Estimates, from a fitted model

For each compound: ML-estimated band gap [eV]; ML-estimated enthalpy of formation [eV/atom]; ML-estimated T_m [K]; ML-estimated coefficient of linear thermal expansion [ppm/°C]; ML-estimated highest phonon frequency [cm⁻¹]
CuGa0.38In0.62S2 = 1.79, -0.66, 1400, 9, 361
KSb3PbO9 = 3.16, -1.65, 1500, 10, 791
Te0.15As2S2.85 = 2.22, -0.17, 600, 25, 393
R-3m KNbN2 = 2.15, -0.89, 1600, 15, 860
Si0.96Ge0.04O2 = 8.28, -3.10, 1400, 12, 1183
BP0.85As0.15 = 2.10, -0.53, 2300, 3.3, 820
Sr3V1.6P0.4O8 = 3.67, -3.10, 1800, 12, 1059
In3RbLaFeSe8 = 1.31, -1.00, 1200, 13, 253
Be0.9Zn0.1S = 4.26, -1.20, 2000, 7.6, 633
SrSiIn2Se6 = 2.31, -0.99, 1200, 11, 436
Na4NCl = 1.92, -0.77, 900, 30, 402
Bi5YMnO10 = 2.31, -1.74, 1300, 11, 655
MoLaN3 = 1.08, -1.05, 1900, 9, 845
TlYbS2 = 1.73, -1.52, 1400, 15, 265
ZnMgSi2As4 = 1.86, -0.31, 1300, 5.6, 410
Cl0.8I0.2EuP = 1.43, -1.79, 1200, 18, 380
Sc1.8C0.2CdS4 = 2.24, -1.61, 1600, 8, 505
MoY3O7 = 1.70, -3.36, 2100, 9, 818
ScAgSe2 = 1.35, -1.24, 1400, 14, 246
Cc Tl3Sb2CrSe11 = 0.87, -0.30, 750, 17, 299
CsTaS2C8 = 2.38, -0.13, 1400, 15, 1870
Al0.9C0.1N = 5.48, -1.46, 2200, 4.9, 1112
Nd0.81Lu0.19VO4 (No. 141) = 3.60, -3.16, 2000, 4.5, 886
SnTiDy3Se7 = 0.82, -1.60, 1500, 13, 265